Every entry in this file is a machine-learned estimate of what the listed functional would return, not a calculated or measured result. Some random noise has been added.

We consider Nb(110)/HfSiO$_{4}$(101) with hydrogen at 11.4 atoms per nm² between film and substrate (remark: not checked against measurements), for which the ML-predicted r2SCAN relaxed work of adhesion is 0.66 J/m².
For La(111) on TiN(001) with nitrogen at an areal density of 8.4 nm^-2 where the two meet (remark: not checked against measurements), the ML-predicted r2SCAN relaxed separation energy per unit area is 0.4 J/m².
We consider the Ir(111)/Ti-terminated Ti$_{2}$AlN(0001) boundary decorated with 9.3e14 atoms/cm² of nitrogen (remark: not checked against measurements), for which the ML-predicted r2SCAN relaxed interfacial work of separation is about 1.46 J/m².
What does ML-predicted r2SCAN+rVV10 give for the relaxed film-substrate work of separation of a film of Al$_{3}$Sc(111) on Al-terminated Ta$_{2}$AlC(0001) with 12.3 carbon atoms per square nanometre at the interface (remark: this method has passed no lab check, and failed one on pairs that react)? 2.5 J/m².
We report the ML-predicted r2SCAN interfacial work of separation for a film of AgMg(110) on ScB$_{2}$(10-11) with boron at an areal density of 9.6 nm^-2 at the interface (remark: not checked against measurements) as about 1.7 J/m².
As for a layer of Sn(100) on a substrate of Ti-terminated Ti$_{5}$Si$_{3}$(0001) with 9.1 atoms of sulfur per square nanometre sandwiched between them (remark: this method has passed no lab check, and failed one on pairs that react), the work of adhesion (energy per area to part the interface into relaxed surfaces, leaving the impurity where the energy is lower) with ML-predicted r2SCAN+rVV10 comes out at about 0.53 J/m².
Question: For Nb$_{2}$C(01-11) covered first with sulfur at a coverage of 1/2 ML and then with Cu(111) (remark: this method has passed no lab check, and failed one on pairs that react), what is the relaxed work of separation in ML-predicted r2SCAN+rVV10? Answer: 1.70 J/m².
Within ML-predicted r2SCAN, the work of separation for Co(0001) bonded to CeO$_{2}$(111) with hydrogen at 0.43 monolayer coverage in between (remark: not checked against measurements) comes to 0.9 J/m².
In the case of the Cd(0001)/B-terminated Ta$_{2}$B(001) stack with 3.0e14 atoms/cm² of carbon between the layers (remark: not checked against measurements), the work of separation from ML-predicted r2SCAN is 1.3 J/m².
